Ba<sub>3</sub>Sb<sub>2</sub>O (Pbam), point defect N<sub>O</sub>, optimal growth conditions for forming the defect | ML-r²SCAN+rVV10 with HSE06 band edges (remark: further charges may be stable) | defect formation energy E^f for a mid-gap Fermi level: 2.2 eV
P4mm BaTiO3(110) on Pnma Ni3B(011) | ML-r²SCAN+rVV10 (remark: this method failed a lab check) | W<sub>sep</sub>: 1.7 J/m²
Mn3Ti on amorphous Al2O3 | ML-DFT-r2SCAN (remark: a learned potential made the glass; this method failed a lab check) | effective metal work function: 3.9 eV
Rh(111) on Na2O(110) (antifluorite structure) | ML-r²SCAN+rVV10 with HSE06 band edges | Schottky barrier to the conduction band: 1.1 eV
CsMgMn3Cl15 (P63/mmc), at 300 K | ML-r²SCAN+U+rVV10 | isotopically pure lattice thermal conductivity: 1.0 W/m-K
non-crystalline Ge<sub>32</sub>Hf<sub>30</sub>Te<sub>28</sub>Se<sub>10</sub> | ML-DFT-r2SCAN (remark: a learned potential made the glass) | static relative permittivity ε<sub>r</sub>: 21
TiPdCu2 (Pmmn), (021) surface | ML-DFT-r2SCAN | ΔE_H* (r2SCAN): -0.6 eV
LaTmAl2Ge2Au2 (Pm) | ML-DFT-r2SCAN | incompressibility: 93 GPa
β-Ga2O3/β-Al1.25Ga0.75O3 on β-Ga2O3(001) | an ML model of a dielectric-dependent hybrid + SOC (remark: this method failed a lab check) | VBO (first layer relative to the second layer): 0.2 eV
Ta<sub>48</sub>Ge<sub>15</sub>Te (P1) | ML-DFT-r2SCAN | E<sub>f</sub>: -0.3 eV/atom
Nb<sub>3</sub>ScO<sub>6</sub> (R-3), point defect V<sub>O</sub> | ML-DFT-HSE06 (remark: further charges may be stable) | charge-state transition level (+1/0) referenced to the VBM: 0.4 eV
cadmium telluride (110) covered by zirconium | ML-DFT-r2SCAN | specific interface energy γ<sub>i</sub>: -0.1 J/m²
zinc oxide (0001) covered by Mo<sub>3</sub>Os | ML-r²SCAN with HSE06 band edges (remark: this method failed a lab check) | Schottky barrier to the conduction band: -0.3 eV
non-crystalline MgO-Bi<sub>2</sub>O<sub>3</sub>-Ta<sub>2</sub>O<sub>5</sub> (15.7 mol% Bi<sub>2</sub>O<sub>3</sub> and 10.1 mol% Ta<sub>2</sub>O<sub>5</sub>, balance MgO) | ML-r²SCAN+rVV10 (remark: a learned potential made the glass) | density ρ: 6.2 g cm⁻³
Ga<sub>3</sub>RhY<sub>2</sub> (P6<sub>3</sub>/mmc), (20-21) surface plane | ML-DFT-r2SCAN | surface energy per unit area: 1.3 J/m²
fcc copper, isolated Rh impurity | ML-DFT-r2SCAN | heat of solution with respect to the pure elemental solute: 0.0 eV
tetralithium orthosilicate (Cmcm) | ML-DFT-r2SCAN | m<sub>e</sub>*: 0.6 m0
Ho2C2O7 (Fd-3m), Zr on Ho's site | ML-r²SCAN with HSE06 band edges (remark: further charges may be stable; 4f levels left out) | charge-state transition level (+1/0) referenced to the VBM: 4.5 eV
MoW<sub>2</sub>Lu (P4/nmm) | ML-DFT-r2SCAN | incompressibility: 158 GPa
Pb<sub>5</sub>Cu<sub>2</sub>(CO<sub>3</sub>)(SO<sub>4</sub>)<sub>3</sub>(OH)<sub>6</sub> (Pmn2<sub>1</sub>) | ML-r²SCAN+U | m<sub>e</sub>*: 18 m0
SnMgCu<sub>2</sub>Te<sub>4</sub> (I-42m), point defect Mg<sub>Cu</sub> | ML-r²SCAN+rVV10 with HSE06 band edges (remark: further charges may be stable) | charge-state transition level (+1/0) referenced to the VBM: 0.9 eV
Sr2Ag4BiGe3 (P-4m2) | ML-DFT-r2SCAN | incompressibility: 62 GPa
In<sub>2</sub>ZnCu<sub>2</sub>C<sub>5</sub> (C222), (5 1 0) surface plane | ML-r²SCAN+rVV10 | surface energy per unit area: 0.9 J/m²
LaTl5(BO3)6 (P-3) | ML-DFT-r2SCAN | shear modulus: 43 GPa
amorphous In6Sn59Y35 | ML-r²SCAN+rVV10 (remark: a learned potential made the glass) | formation energy per atom (E<sub>form</sub>): -0.4 eV/atom
Ti<sub>9</sub>N<sub>10</sub> (P-4), (1 0 2) surface plane | ML-DFT-PBEsol | surface energy per unit area: 1.6 J/m²
TiHf on amorphous Al2O3 | ML-DFT-r2SCAN (remark: a learned potential made the glass) | unrelaxed W<sub>ad</sub>: 4.1 J/m²
Bi<sub>2</sub>BaNa<sub>4</sub> (R-3m) | ML-r²SCAN+rVV10 | shear modulus: 15 GPa
Nb<sub>4</sub>AlC<sub>3</sub> (0001)/Ba<sub>2</sub>NF (0001) Schottky contact | ML-r²SCAN+rVV10 with HSE06 band edges (remark: this method failed a lab check) | Schottky barrier to the conduction band: 1.2 eV
zirconium (10-10)/iron disulfide (100) Schottky contact | ML-r²SCAN+rVV10 with HSE06 band edges (remark: this method failed a lab check) | Schottky barrier to the conduction band: 0.4 eV
non-crystalline As<sub>52</sub>Se<sub>36</sub>Ge<sub>6</sub>S<sub>6</sub> | an ML model of a learned potential | density ρ: 4.2 g cm⁻³
In<sub>0.75</sub>Ga<sub>0.25</sub>As<sub>0.75</sub>Sb<sub>0.25</sub>/indium arsenide interface on GaSb(001) | ML-HSE06 + SOC (remark: this method failed a lab check) | VBO (first layer relative to the second layer): 0.2 eV